Surrogate-model predictions

Crystal  Symmetry  System  Theory  Binding energy (positive if they attract) (between neutral defects) [eV]
3C-silicon carbide  F-43m, No. 216  substitutional Ag on the Si site adjacent to substitutional Ga on the C site  surrogate hybrid DFT (HSE06)  2.15
monoclinic hafnium oxide  P21/c, No. 14  substitutional Be on the Hf site adjacent to substitutional Sn on the Hf site  ML-estimated hybrid DFT (HSE06)  0.37